{"formula": "Al2 C2 Sc1 Se2 Y1", "sg": "R3̄m", "case": "temperature: 300", "xc": "ML-r²SCAN", "isotopically pure average lattice thermal conductivity at room temperature (r2SCAN, BTE) [W/(m K)]": 15.4}
{"formula": "Bi1 In2 Ir1 O8", "sg": "Cmmm", "case": "T/K = 300", "xc": "ML-r²SCAN", "k_L (no isotope scattering) [W/(m K)]": 17.4}
{"formula": "Hg4PtO6", "sg": "R-3c", "case": "at 300 K", "xc": "ML-r²SCAN", "k_L (no isotope scattering) [W/(m K)]": 3.01}
{"formula": "Ba4 Ni1 O8 Sb1", "sg": "P6₁", "case": "T/K = 300", "xc": "ML-r²SCAN+U", "k_L (no isotope scattering) [W/(m K)]": 2.20}
{"formula": "Al1 Te2 Tl1", "sg": "I4̄2d", "case": "temperature: 300", "xc": "ML-r²SCAN+rVV10", "isotopically pure average lattice thermal conductivity at room temperature (r2SCAN, BTE) [W/(m K)]": 0.44}
{"formula": "silver selenogallate", "sg": "I4̄2d", "case": "temperature: 300", "xc": "ML-r²SCAN+rVV10", "isotopically pure average lattice thermal conductivity at room temperature (r2SCAN, BTE) [W/(m K)]": 0.69}
{"formula": "Ag1 K2 P1", "sg": "Cmcm", "xc": "ML-r²SCAN", "isotopically pure average lattice thermal conductivity at room temperature (r2SCAN, BTE) [W/(m K)]": 1.59}
{"formula": "Al8 Sb6 Si1 Te1", "sg": "F4̄3m", "case": "T/K = 300", "xc": "ML-r²SCAN", "k_L (no isotope scattering) [W/(m K)]": 28.9}
{"formula": "O2 Rb1 Tb1", "sg": "Pnma", "case": "T/K = 300", "xc": "ML-r²SCAN", "k_L (no isotope scattering) [W/(m K)]": 4.9}
{"formula": "Ni1 O4 Y2", "sg": "P4₂/ncm", "case": "T/K = 300", "xc": "ML-r²SCAN+U", "k_L (no isotope scattering) [W/(m K)]": 4.3}
{"formula": "Cu3VTeS3", "sg": "P21", "case": "at 300 K", "xc": "ML-r²SCAN", "k_L (no isotope scattering) [W/(m K)]": 5.0}
{"formula": "Ce1 O6 Ra2 Ru1", "sg": "Fm3̄m", "xc": "ML-r²SCAN", "isotopically pure average lattice thermal conductivity at room temperature (r2SCAN, BTE) [W/(m K)]": 5.0}